Estimates, from a fitted model

# ML-estimated thermal conductivity [W/(m K)]; ML-estimated volume per atom [Å³]; ML-estimated formation enthalpy [eV/atom]; ML-estimated Debye temperature θ_D [K]
Ag3Tb2KTe5: 0.62 29.9 -0.98 172
Au2S3: 3.08 21.8 0.00 165
rhombohedral Sb2Te2.78Se0.22 (R-3m): 1.06 31.6 -0.13 168
Au2ZnS4: 1.91 20.6 -0.26 203
Sc1.41Yb0.59Si2O7: 5.1 11.88 -3.52 600
Ba2GeSe5: 0.86 29.9 -1.39 192
Ba0.95Ca0.05O3Os: 2.10 13.53 -2.02 334
SiAg3As7: 0.90 21.7 -0.04 235
Cr0.16Ag2Mo1.84O7: 1.08 13.44 -1.48 232
Ge0.45Sn0.55: 9.0 28.7 0.03 259
La2.92Y0.08Ag0.82SnS7: 0.89 23.7 -1.76 264
Hf3Ni3Bi4: 2.33 20.1 -0.43 239
tetragonal Y0.97Sc0.03VO4 (I41/amd): 9.3 13.27 -3.20 476
ClMnBi (F-43m): 3.33 25.8 -0.74 154
CaTeS3: 1.25 25.2 -0.96 240
Y3Tm5S12: 1.80 22.6 -2.35 291